These calculated values have been blurred a little, so none is exact

With approximate HSE06, we obtain for B migration by the vacancy mechanism in YOF (R-3m) (rhombohedral, on Y's site, paired with a vacancy of Y, charge -3) (remark: The lowest form's or the saddle's largest moves, in the smaller cell and then in HSE06, add up to over 0.8 Å, so HSE06's value is less sure) a barrier to migration along the (0 0 1) plane of 3.63 eV.
Calculations on Sr migration by the vacancy mechanism in ZrO2 (P21/c) (monoclinic, on Zr's site, paired with a vacancy of Zr, charge -6) with approximate r2SCAN (remark: The guest and the vacancy have formal charges of one sign, so they may repel, and be kept together only by the definition) yield a migration energy (E_m) parallel to [0 1 0] of 3.39 eV.